RaB$_{4}$S$_{7}$(100) surface in Pmn2$_{1}$, no. 31, from the bulk band edges
functional: ML-r²SCAN+rVV10
ionization energy: 5.26 eV

Ca$_{2}$BiAlS$_{5}$(130) surface in Cmc2$_{1}$, no. 36, from the bulk band edges
functional: ML-hybrid DFT (HSE06)
ionization energy: 5.87 eV